Surrogate-model predictions

Task: estimate the ML-estimated DFT-HSE06 result for a Ta_Ge-Feᵢ pair in zinc-blende SiGe (an ordered alloy).
Answer: binding energy for Ta_Ge• + Feᵢ• ⇌ (Ta_Ge-Feᵢ)•• (> 0 is attractive) -0.03 eV

Q: What does estimated DFT-HSE06 give for an Ag_W-Ti_W pair in 2H-WSe₂?
A: The binding energy for Ag_W× + Ti_W′ ⇌ (Ag_W-Ti_W)′ (> 0 is attractive) is 0.61 eV.

Task: estimate the ML-predicted DFT-HSE06 result for a Mo_Ti-Nb_Sr pair in tetragonal SrTiO₃ (remark: shallow levels aren't counted).
Answer: E(+3/+4) - E_VBM 2.52 eV

Q: What does ML-predicted DFT-HSE06 give for an Al_C-Sb_C pair in C (space group Fd3̄m)?
A: The binding energy for Al_C× + Sb_C• ⇌ (Al_C-Sb_C)• (> 0 is attractive) is 0.55 eV.

Q: What does ML-predicted DFT-HSE06 give for a N_Si-P_Si pair in 4H-SiC (space group P6₃mc) (remark: shallow levels aren't counted)?
A: The E(0/+1) - E_VBM is 1.89 eV.

Task: estimate the ML-estimated DFT-r2SCAN result for O hopping between interstitial positions in BAs (space group F4̄3m) (zinc-blende, q=-2).
Answer: migration barrier 1.81 eV

Q: What does estimated DFT-HSE06 give for an Y_Ge-Hᵢ pair in rutile GeO₂?
A: The binding energy for neutral defects (> 0 is attractive) is 3.91 eV.

Task: estimate the ML-DFT-HSE06 result for Ag on Ga's site next to interstitial Cu in beta-Ga2O3 (space group C2/m).
Answer: binding energy for Ag_Ga′ + Cuᵢ•• ⇌ (Ag_Ga-Cuᵢ)• (> 0 is attractive) 1.43 eV

Q: What does estimated DFT-r2SCAN give for Ge hopping between interstitial positions in TiO₂ (space group I4₁/amd) (anatase, q=+2)?
A: The migration barrier is 0.99 eV.

Q: What does ML-predicted DFT-HSE06 give for diffusion of the Te_O-Va_O complex in HfO₂ (space group Pca2₁) (polar orthorhombic, q=0)?
A: The migration barrier is 3.35 eV.

Task: estimate the ML-predicted DFT-HSE06 result for an I_N-Nᵢ pair in wurtzite GaN (space group P6₃mc).
Answer: binding energy for EF at the CBM (> 0 is attractive) 0.76 eV

Q: What does surrogate DFT-HSE06 give for a Sc_Zr-Fᵢ pair in HfZrO₄ (space group Pc) (an ordered alloy)?
A: The binding energy for neutral defects (> 0 is attractive) is 0.97 eV.

Q: What does ML-estimated DFT-HSE06 give for a Feᵢ-Naᵢ pair in cubic Y₂O₃ (space group Ia3̄)?
A: The binding energy for Feᵢ× + Naᵢ• ⇌ (Feᵢ-Naᵢ)• (> 0 is attractive) is 0.17 eV.

Task: estimate the ML-estimated DFT-HSE06 result for a Si_O-Oᵢ pair in quartz (SiO₂) (space group P3₂21) (remark: shallow levels aren't counted).
Answer: E(0/+1) - E_VBM 3.24 eV

Q: What does estimated DFT-HSE06 give for F on O's site next to Li on Al's site in rhombohedral LaAlO3 (space group R-3c)?
A: The binding energy for F_O• + Li_Al′ ⇌ (F_O-Li_Al)× (> 0 is attractive) is 0.75 eV.

Q: What does estimated DFT-HSE06 give for a Hᵢ-Naᵢ pair in diamond-cubic Ge (space group Fd3̄m)?
A: The binding energy for neutral defects (> 0 is attractive) is 1.36 eV.